At the ML-DFT (r2SCAN) level, Ba3V6Ag2Hg3TeO24 in Cc, no. 9 shows a r2SCAN high-frequency relative permittivity of 4.30.

According to ML-hybrid DFT (HSE06), SrLi2Ca2O7 in P-1, no. 2 has an electronic part of the relative permittivity (ε_el) of 2.96.

At the ML-DFT (r2SCAN) level, Na4TiO4 in P-1, no. 2 shows an electronic part of the relative permittivity (ε_el) of 2.68.

At the ML-hybrid DFT (HSE06) level, Na3Fe6Ni2Ag2Sn2O18 in P1, no. 1 shows an electronic part of the relative permittivity (ε_el) of 4.92.